Task: estimate the ML-DFT-r2SCAN result for Sc6CoInSb in Pmm2.
Answer: plasma energy ħω_p 1.6 eV

Q: What does ML-r2SCAN+rVV10 give for La3Cr2N6 in I4/mmm?
A: The plasma energy ħω_p is 2.7 eV.